{"formula": "amorphous Si95Co5 oxynitride with 79% N", "xc": "ML-r²SCAN+rVV10", "remark": "a learned potential made the glass", "density [g/cc]": 3.06}
{"formula": "silicon boron germanium niobium oxide glass (Si₀.₃₉B₀.₃₆Ge₀.₁₅Nb₀.₁O₁.₈₇)", "xc": "ML-r²SCAN+rVV10", "remark": "a learned potential made the glass", "density [g/cc]": 2.56}
{"formula": "silicon phosphorus oxide glass (Si₀.₅₁P₀.₄₉O₂.₂₄₅)", "xc": "ML-r²SCAN+rVV10", "remark": "a learned potential made the glass", "density [g/cc]": 2.40}
{"formula": "Hf₃₃.₇Al₄.₂O₃₉.₁N₂₃ glass", "xc": "ML-r²SCAN+rVV10", "remark": "a learned potential made the glass", "density [g/cc]": 9.44}